Learned estimates of DFT results for known or invented materials (not first-principles results)

ML-DFT (r2SCAN) run on CuAu2NbSe4 (P-42m) finished: r2SCAN high-frequency relative permittivity = 7.87
ML-r2SCAN+rVV10 run on ZnSeF6 (P-1) finished: effective mass of holes = 1.75 m0
ML-DFT (r2SCAN) run on CdBeO2 (Pc, No. 7) finished: ε∞ = 4.18
ML-r2SCAN+rVV10 run on amorphous Zr39Si39P22 oxynitride with 23% N (remark: a learned potential made the glass) finished: elastic modulus = 104 GPa
ML-DFT (r2SCAN) run on Hg6HoIn(BO3)6 (Imm2, No. 44), at a temperature of 300 K finished: κ_lat without phonon-isotope scattering = 1.43 W/(m K)
an ML model of the study of adsorption in HSE06 (starting from r2SCAN's structures) run on Al2CuGe2 (C2/m), (20-1) surface finished: ΔE_ads(CO) at the HSE06 level = -0.43 eV
ML-DFT (r2SCAN) run on (21-30)-oriented Rh6Sn5Bi surface (P-6, No. 174) finished: E_ads of CO (r2SCAN) = -1.91 eV
ML-r2SCAN+rVV10 run on Ge32As18Te50 glass (remark: a learned potential made the glass) finished: elastic modulus = 24.3 GPa
ML-DFT (PBEsol) run on Ga9Al7O24 (P1) finished: bulk modulus B = 198 GPa
ML-r2SCAN+rVV10 run on Si8H8O3 (P-1, No. 2) finished: ΔHf = -0.59 eV atom⁻¹
ML-DFT (r2SCAN) run on Ti3Sr on Al2O3 (remark: a learned potential made the glass; this method failed a lab check) finished: effective metal work function = 3.22 eV
ML-r2SCAN with HSE06 band edges run on Ga2AsP(110)–Mg2Cu interface (remark: this method failed a lab check) finished: electron Schottky barrier = 1.05 eV
ML-HSE06+D3 run on Al5Rh3Se3O9 (P1) (remark: without LO-TO splitting) finished: ω_max(Γ) = 815 cm^-1
ML-r2SCAN+rVV10 run on BaAu2P4(001)/InOF(100) interface (remark: this method failed a lab check) finished: W_sep = 1.13 J/m²
ML-DFT (r2SCAN) run on Fe3Ti on HfO2, with 7 O/nm² at the interface (remark: a learned potential made the glass) finished: W_sep (unrelaxed) = 3.53 J/m²
ML-DFT (r2SCAN) run on KLa8Ni3I4 (P6_3/mmc, No. 194) finished: predicted E_gap = 0.00 eV
ML-DFT (r2SCAN) run on Fe85B7Si8 glass (remark: a learned potential made the glass; the modulus is about 15% above a fully relaxed glass's) finished: elastic modulus = 154 GPa
ML-r2SCAN+rVV10 run on NbC(100)–monolayer PtTe2 interface finished: Wad (unrelaxed) = 0.88 J/m²
ML-r2SCAN+rVV10 run on 62ZrO2–38SrO glass (mol%) (remark: a learned potential made the glass) finished: elastic modulus = 93 GPa
ML-DFT (r2SCAN) run on W0.57Si0.43O2.099N0.314 glass (remark: a learned potential made the glass) finished: dielectric constant κ (static) = 8.1
ML-r2SCAN+rVV10 run on amorphous Mg72Hf18Zn10 oxide (remark: a learned potential made the glass) finished: density = 4.88 g/cm³
ML-r2SCAN+rVV10 run on (010)-oriented CsDyMgTe3 surface (Cmcm, No. 63) (remark: 4f levels left out) finished: ionization potential (IP) = 3.10 eV
ML-DFT (r2SCAN) run on (100)-oriented V3Mo3B4 surface (Amm2, No. 38) finished: work function Φ = 4.02 eV
ML-DFT (r2SCAN) run on Cs3RbMo2S8 (P4_1, No. 76) finished: direction-averaged phonon thermal conductivity of the isotopically pure crystal at 300 K from the Boltzmann transport equation with r2SCAN = 0.301 W/(m K)
ML-r2SCAN+rVV10 run on C68B32 glass (mass density 2.632 g cm⁻³) (remark: a learned potential made the glass) finished: elastic modulus = 391 GPa
ML-DFT (r2SCAN) run on Ta4Nb5W (P4/mmm, No. 123), single Ta ↔ W site swap, charge: 0 finished: energy cost of swapping two nearby atoms = -0.20 eV
ML-hybrid DFT (HSE06) run on ScW2N5 (R32, No. 155), N vacancy (VN) (remark: further charges may be stable) finished: (+/0) defect level above the top of the valence band = 1.88 eV
ML-DFT (r2SCAN) run on amorphous SiO2/HfO2 with an oxide layer of 75% C and 25% Sc (remark: a learned potential made the glass; this method failed a lab check; the HfO2 is largely crystalline) finished: ΔVT = -0.460 V
ML-r2SCAN+rVV10 run on TlIn5S7 (P2_1/m, No. 11) finished: predicted E_gap = 0.96 eV
ML-DFT (r2SCAN) run on β-Ga2O3(100)–Pt3Pb interface finished: interfacial energy γ = 1.20 J/m²
ML-r2SCAN+rVV10 run on Zr10Ti5AlGa2Sb9 (Imm2, No. 44) finished: shear elastic modulus = 66 GPa
ML-r2SCAN+rVV10 with HSE06 band edges run on N2S3Cl2 (P2_1, No. 4), N vacancy (VN) (remark: further charges may be stable) finished: (0/-) defect level above the top of the valence band = 1.64 eV